A fitted model's guesses for known or invented materials:

Calculations on Mg2Rh3Sn (Cmmm) with ML-r2SCAN yield a longitudinal sound velocity v_L of 5.5 km s⁻¹.

Calculations on LaTa8Al3Ir8 (I4/mmm) with ML-r2SCAN yield a longitudinal sound velocity v_L of 4.6 km s⁻¹.

Calculations on CaCu(CO3)F2 (Pbcm) with ML-r2SCAN yield a longitudinal sound velocity v_L of 6.0 km s⁻¹.

Calculations on Ca6HfO8 (Fm-3m) with ML-r2SCAN yield a longitudinal sound velocity v_L of 7.0 km s⁻¹.